Surrogate-model predictions

Within surrogate HSE06, N on the O sublattice directly beside As at a site normally held by Ga in monoclinic Ga2O3 is found to have a charge-conserving binding energy for As_Ga(0) + N_O(-1) → As_Ga–N_O(-1) of 0.3 eV. A nearest-neighbor pair of potassium at a zirconium site and iron in place of one zirconium atom in monoclinic ZrO2 was studied in ML-estimated HSE06, where its binding energy (positive if they attract) (Fe_Zr(0) + K_Zr(+1) → Fe_Zr–K_Zr(+1)) equals 0.99 eV.